ML estimates for possibly hypothetical materials (not calculations)

When Ge vacancy in SrGe4O9 (space group P321) (in the growth that favours it most) is calculated with ML-r2SCAN with HSE06 band edges (remark: further charges may be stable), the defect formation enthalpy with the Fermi energy at midgap is 5.40 eV.

We ran ML-r2SCAN with HSE06 band edges on Rh incorporated on the Cu sublattice (Rh$_\text{Cu}$) in LaCuOSe (space group P4/nmm, no. 129) (at the defect's most favorable μ limit) (remark: further charges may be stable) and found that its defect formation enthalpy with the Fermi energy at midgap is 1.60 eV.

We ran ML-r2SCAN+rVV10 with HSE06 band edges on Cl incorporated on the Se sublattice (Cl$_\text{Se}$) in Rb$_{3}$GePSe$_{7}$ (space group P-1, no. 2) (at the defect's most favorable μ limit) (remark: further charges may be stable) and found that its defect formation enthalpy with the Fermi energy at midgap is 1.06 eV.

When a Na interstitial defect (Na$_\text{i}$) in Ba$_{2}$Cu$_{4}$Ge$_{2}$Te$_{4}$Se$_{3}$S (space group C2, no. 5) is calculated with an ML model of the study of a defect (r2SCAN+rVV10, against HSE06's band edges) (remark: further charges may be stable), the E$_{f}$(defect) at E$_{F}$ = (E$_{V}$ + E$_{C}$)/2 for the most favorable chemical potentials is 1.23 eV.